Lu3Nb gate electrode on a-SiO2 by ML-r2SCAN meta-GGA (remark: a learned potential made the glass; this method failed a lab check) => effective work function 3.28 eV
GaAs/In0.0625Al0.9375As0.875Sb0.125 interface, (001) orientation, at the in-plane lattice constant of GaAs0.75P0.25 by ML-HSE06 + spin-orbit coupling (remark: this method failed a lab check) => conduction-band edge of In0.0625Al0.9375As0.875Sb0.125 above that of GaAs -0.10 eV
NaCu3(HPO4)2(PO4) (#15) by ML-HSE06 hybrid DFT => estimated VBM–CBM gap 4.04 eV
amorphous Hf57Al22Ti21 oxide by ML-r2SCAN+rVV10 (remark: a learned potential made the glass) => formation energy relative to the pure elements -3.54 eV per atom